Estimates, from a fitted model

For each compound: ML-estimated mean atomic volume [Å³]; ML-estimated ΔH_f [eV/atom]
ThEr4Si2 is 26 -0.64
Rb2UAs2O9 is 17.7 -2.25
Th6Rh7 is 22 -0.94
NpCuPS is 17.9 -1.16
ThWSO7 is 14.1 -2.47
K2ThPd3S6 is 24 -1.14
PuGa2Au2 is 19.6 -0.56
UBaTe2O8 is 16.4 -2.30
ThCu is 23 -0.19
Li8Th7Sn10 is 24 -0.61
SrPuO3 (strontium plutonate) is 15.5 -3.45
Rb4U3Si4O17 is 16.2 -3.15